* Y4SiN4(001) surface [P4/nmm]: ML-r2SCAN meta-GGA surface energy 1.11 J/m²
* V3C2 [R-3m], (01-15) surface: ML-r2SCAN meta-GGA surface energy 2.27 J/m²
* rubidium scandium sulfide Rb6ScS4 [P63mc], (10-13) facet: ML-r²SCAN+rVV10 surface energy 0.25 J/m²
* V2ZnSiSe3O(001) surface [Cm]: ML-r2SCAN meta-GGA surface energy 0.35 J/m²
* Rb3BO4(110) surface [P21/c]: ML-r2SCAN meta-GGA surface energy 0.32 J/m²
* mercury cadmium iron telluride Hg7Cd24FeTe32 [P-42m], (100) facet: ML-r²SCAN+rVV10 surface energy 0.38 J/m²
* intermetallic Ca4OsAg(010) surface [C2/c]: ML-r2SCAN meta-GGA surface energy 0.55 J/m²
* scandium tin telluride ScSnTe2 [R-3m], (0001) facet: ML-r2SCAN meta-GGA surface energy 0.16 J/m²